Surrogate-model predictions

Task: estimate the surrogate r2SCAN+rVV10 result for magnesium(0001)/osmium dioxide (101) (rutile structure) (remark: this method has passed no lab check, and failed one on pairs that react).
Answer: work of separation 2.83 J m-2

Q: What does surrogate r2SCAN+rVV10 give for an iron palladium (001)/LaPb3(110) junction?
A: The work of separation is 2.16 J m-2.

Task: estimate the surrogate r2SCAN+rVV10 result for a tantalum dioxide (110)/calcium(100) junction.
Answer: work of separation 2.06 J m-2

Task: estimate the surrogate r2SCAN+rVV10 result for a nickel(100)/Zr5Al3C(10-10) junction.
Answer: work of separation 4.28 J m-2

Task: estimate the surrogate r2SCAN+rVV10 result for P63/mmc Mg(10-10) on C2/m Nb6C5(11-1).
Answer: work of separation 2.99 J m-2

Task: estimate the surrogate r2SCAN+rVV10 result for P-3m1 SrMg2As2(10-11) on I-42d CaGeN2(100).
Answer: work of separation 1.31 J m-2

Task: estimate the surrogate r2SCAN+rVV10 result for an AuSn4(110)/PtTe(0001) junction.
Answer: work of separation 0.62 J m-2

Q: What does surrogate r2SCAN+rVV10 give for Cmcm YSi(111) on I-42d MgSiAs2(100) (remark: this method failed a lab check: work of separation)?
A: The work of separation is 1.63 J m-2.

Q: What does surrogate r2SCAN+rVV10 give for Pm-3m LaB6(111) on Fm-3m Na2O(111) (remark: this method failed a lab check: work of separation)?
A: The work of separation is 0.56 J m-2.

Task: estimate the surrogate r2SCAN+rVV10 result for a dihafnium silicide (001)/neodymium oxychloride (001) junction (remark: this method failed a lab check: work of separation).
Answer: work of separation 0.95 J m-2

Task: estimate the surrogate r2SCAN+rVV10 result for a titanium disilicide (010) [Cmcm]/tantalum digermanide (0001) junction.
Answer: work of separation 3.48 J m-2

Task: estimate the surrogate r2SCAN+rVV10 result for a Ti5Te4(110)/dysprosium dihydride (111) junction.
Answer: work of separation 1.07 J m-2

Task: estimate the surrogate r2SCAN+rVV10 result for P63/mmc Re(0001) on P6422 TaSi2(10-11).
Answer: work of separation 4.22 J m-2

Q: What does surrogate r2SCAN+rVV10 give for a PdGa(110)/Mo3Al2C(110) junction?
A: The work of separation is 3.59 J m-2.

Q: What does surrogate r2SCAN+rVV10 give for I4/mmm Th2N2Te(101) on I-42d AgInSe2(101)?
A: The work of separation is 0.96 J m-2.

Q: What does surrogate r2SCAN+rVV10 give for tantalum(110)/dimolybdenum nitride (001) (anti-anatase structure) (remark: this method has passed no lab check, and failed one on pairs that react)?
A: The work of separation is 4.5 J m-2.

Task: estimate the surrogate r2SCAN+rVV10 result for a scandium monosilicide (001)/scandium tantalate (110) junction (remark: this method failed a lab check: work of separation).
Answer: work of separation 1.41 J m-2

Q: What does surrogate r2SCAN+rVV10 give for a dinickel silicide (100)/NbPd3(001) junction?
A: The work of separation is 4.19 J m-2.

Q: What does surrogate r2SCAN+rVV10 give for C2/c Ta2O5(100) on R-3c CaCO3(10-11)?
A: The work of separation is 1.13 J m-2.

Task: estimate the surrogate r2SCAN+rVV10 result for a TaMoN(001)/YAg(110) junction.
Answer: work of separation 1.97 J m-2

Task: estimate the surrogate r2SCAN+rVV10 result for a gold(110)/Ca2PI(0001) junction (remark: this method failed a lab check: work of separation).
Answer: work of separation 0.4 J m-2

Q: What does surrogate r2SCAN+rVV10 give for a dimolybdenum boride (001)/lanthanum nitride (100) junction (remark: this method failed a lab check: work of separation)?
A: The work of separation is 3.68 J m-2.

Task: estimate the surrogate r2SCAN+rVV10 result for a CuScS2(11-20)/lead selenide (100) junction.
Answer: work of separation 0.91 J m-2

Task: estimate the surrogate r2SCAN+rVV10 result for a VFeSb(100)/tetragonal lead titanate (100) junction.
Answer: work of separation 1.65 J m-2

Task: estimate the surrogate r2SCAN+rVV10 result for a zirconium dihydride (101)/chromium monoboride (010) junction.
Answer: work of separation 3.95 J m-2

Q: What does surrogate r2SCAN+rVV10 give for a Zr5Te4(110)/magnesium(10-11) junction?
A: The work of separation is 1.02 J m-2.

Q: What does surrogate r2SCAN+rVV10 give for an YGe3(010)/BaMg2Sb2(0001) junction (remark: this method failed a lab check: work of separation)?
A: The work of separation is 1.33 J m-2.

Task: estimate the surrogate r2SCAN+rVV10 result for a Nb3S4(10-10)/titanium disilicide (111) [Fddd] junction.
Answer: work of separation 1.58 J m-2

Task: estimate the surrogate r2SCAN+rVV10 result for a copper cadmium germanium selenide (001)/PtGeSe(010) junction.
Answer: work of separation 0.67 J m-2

Task: estimate the surrogate r2SCAN+rVV10 result for a scandium diboride (10-11)/HfIr3(110) junction.
Answer: work of separation 4.67 J m-2

Task: estimate the surrogate r2SCAN+rVV10 result for a vanadium monoboride (010)/cubic cadmium selenide (111)A junction (remark: this method failed a lab check: work of separation).
Answer: work of separation 2.15 J m-2

Task: estimate the surrogate r2SCAN+rVV10 result for a discandium carbide (0001)/copper aluminum ditelluride (103) junction (remark: this method failed a lab check: work of separation).
Answer: work of separation 2 J m-2